{"formula": "CsVO3(010) slab", "sg": "Cc, No. 9", "xc": "ML-r2SCAN+rVV10", "ionization energy [eV]": 5.83}
{"formula": "In2O3(110) slab", "sg": "Iba2, No. 45", "xc": "ML-r2SCAN+rVV10", "ionization energy [eV]": 6.41}
{"formula": "amorphous Ca/Zr-doped SiO2 (15 cation % Ca and 8 cation % Zr)", "xc": "ML-r2SCAN+rVV10", "remark": "a learned potential made the glass", "Young's modulus [GPa]": 67}
{"formula": "KBe2WF8", "sg": "R-3, No. 148", "xc": "ML-r2SCAN+U", "mean electron mass [m_e]": 2.67}
{"formula": "La2SiP", "sg": "Cmcm, No. 63", "xc": "ML-r2SCAN+rVV10", "shear modulus [GPa]": 40.6}
{"formula": "crystalline Zr3TiC4 on amorphous HfSiO4 with 2 O/nm² between them", "xc": "ML-r²SCAN", "remark": "a learned potential made the glass; this method failed a lab check", "effective work function [eV]": 3.79}
{"formula": "Fe impurity in Mo at T = 550 K", "xc": "ML-r²SCAN", "free energy of segregation to grain boundaries [eV]": -0.64}
{"formula": "a-P26.7Zr6.7O40N26.7", "xc": "ML-r2SCAN+rVV10", "remark": "a learned potential made the glass", "Young's modulus [GPa]": 108}
{"formula": "Ti16AlSi31", "sg": "C2, No. 5", "xc": "ML-GGA-PBEsol", "energy of formation [eV/atom]": -0.63}
{"formula": "interface between largely disordered Mg and amorphous Al2O3", "xc": "ML-r²SCAN", "remark": "a learned potential made the glass", "unrelaxed work of separation [J/m²]": 1.93}
{"formula": "Al0.6875In0.3125P/InAs interface on a (001) GaAs substrate", "xc": "ML-HSE06 with spin–orbit coupling", "remark": "this method failed a lab check", "electron barrier from the first layer into the second [eV]": -0.63}
{"formula": "CuRhB", "sg": "Cmcm, No. 63", "xc": "ML-r²SCAN", "energy of formation [eV/atom]": -0.17}